crystal	theory	remark	ΔVt [V]
amorphous SiO2/HfO2 stack with an oxide layer whose cations are 75% praseodymium and 25% magnesium	ML-DFT (r2SCAN)	a learned potential made the glass; this method failed a lab check; the HfO2 is largely crystalline	-0.567
amorphous SiO2/HfO2 stack with an oxide layer whose cations are 50% lutetium and 50% phosphorus	ML-DFT (r2SCAN)	a learned potential made the glass; this method failed a lab check; the HfO2 is largely crystalline	-0.267
amorphous SiO2/HfO2 stack with an oxide layer whose cations are 50% dysprosium and 50% yttrium	ML-DFT (r2SCAN)	a learned potential made the glass; this method failed a lab check; the HfO2 is largely crystalline	-0.390
amorphous SiO2/HfO2 with an oxide layer of 75% Ba and 25% Al	ML-DFT (r2SCAN)	a learned potential made the glass; this method failed a lab check; the HfO2 is largely crystalline	-1.076